Approximate values: calculated results with some random noise added.

We report the approximate HSE06 energy barrier for three-dimensional migration for diffusion of interstitial silver in tetragonal STO (q = +2, unpaired electrons: 1) as 2.7 eV.
Estimated impurity segregation energy (interface minus bulk GaAs) for antimony substituted for arsenic or phosphorus at the interface between In0.5Ga0.5P and the GaAs(001) substrate (areal density 1.56 × 10¹⁴ cm⁻²) (approximate HSE06): 0.0 eV.
Density functional theory with approximate r2SCAN puts the E(As site, bulk AlAs) − E(main interface site) for antimony occupying the arsenic site at the boundary between the AlAs layer and the underlying GaAs(001) (areal density 1.56 × 10¹⁴ cm⁻²) at 0.3 eV.
Approximate r2SCAN segregation energy from bulk Si for interstitial F at the Ge/Si(001) interface (areal density 1.69 × 10¹⁴ cm⁻²): -0.3 eV.
Evaluating the transition level ε(2-/3-) measured from the VBM for a pair made of a substitutional lanthanum impurity at the hafnium site and the oxygen vacancy (La_Hf–V_O) in monoclinic hafnia (P2_1/c) (remark: at or just beyond a band edge in HSE06) with approximate r2SCAN gives 4.79 eV.
With approximate r2SCAN, the E_bind for C_Ge[0] + V_Ge[0] → (C_Ge-V_Ge)[0] (positive = bound) for C on Ge's site next to a vacancy of Ge in diamond-cubic Ge (Fd-3m) is -0.16 eV.
For W migration by the vacancy mechanism in Ru (P63/mmc, hcp, on Ru's site, paired with a vacancy of Ru), the approximate r2SCAN solute-vacancy binding energy (positive when binding is favorable) is about 0.00 eV.
Applied to the cubic Ca3BiN (110)/cubic SiC2N4 (110) heterojunction, approximate r²SCAN+rVV10 with HSE06 band edges gives the valence band discontinuity ΔE_v (positive if higher in the film) as about 2.98 eV.
Approximate r2SCAN | diffusion of platinum-site gold via platinum vacancies in fcc platinum | Q_d | about 1.73 eV
For a pair made of a substitutional magnesium impurity at the hafnium site and a substitutional scandium impurity at the hafnium site (Mg_Hf–Sc_Hf) in monoclinic hafnia (remark: the host may rearrange around Mg_Hf–Sc_Hf(+2); the host may rearrange around Mg_Hf–Sc_Hf(+1)), the approximate PBE0 transition level ε(2+/+) measured from the VBM is 0.24 eV.
Method: approximate HSE06; property: E_bind for Ga_Si[-] + S_O[+] → (Ga_Si-S_O)[0] (positive = bound); structure: a pair made of a substitutional gallium impurity at the silicon site and a substitutional sulfur impurity at the oxygen site (Ga_Si–S_O) in α-quartz silicon dioxide; value: about 1.45 eV.
According to approximate HSE06, the metastable transition level ε(2+/+) measured from the VBM for a pair made of a substitutional silicon impurity at the zinc site and a hydrogen interstitial defect (Si_Zn–H_i) in zincite (zinc(II) oxide) equals about 1.06 eV.
The entry for Al_Ge or Al_Si at the Si0.75Ge0.25/Si(001) interface (areal density 1.69 × 10¹⁴ cm⁻²) (remark: the alloy is an ordered stand-in) records the approximate HSE06 impurity segregation energy (interface minus bulk Si0.75Ge0.25) as 0.07 eV.
Based on approximate r²SCAN (VASP, relaxed), the segregation energy E_seg from the bulk for Si0.5Ge0.5 contacted by amorphous Ti0.50(Si,Ge)0.50 (wide sample 3) with the Si atom at site 3 of plane 4 (first neighbours: 2 Ge, 2 Si) replaced by S is estimated at about -0.96 eV.
Note on In for Si in plane 2 (site 1, with 1 Ti and 4 Si as neighbours) at a contact of amorphous Ti0.50Si0.50 on Si, sample 11: segregation energy E_seg from the bulk with approximate r²SCAN (VASP, relaxed) is -1.13 eV.
[approximate r2SCAN] The metastable transition level ε(3+/2+) measured from the VBM for C on N's site next to Zn on Ga's site in wurtzite GaN (P63mc) is -0.21 eV.
The short answer is that the approximate HSE06 (0 0 1) in-plane migration barrier for Al migration by the interstitial mechanism in InGaAs2 (P-4m2, ordered zinc-blende, charge +3) is 1.19 eV.
